Task: estimate the ML-DFT-r2SCAN result for HgRuOF₄ in Pbcm.
Answer: longitudinal speed of sound 3.47 km/s

Q: What does ML-r2SCAN+rVV10 give for KLaCu₂Sb₂Se₆ in Pmn2₁?
A: The E is 51 GPa.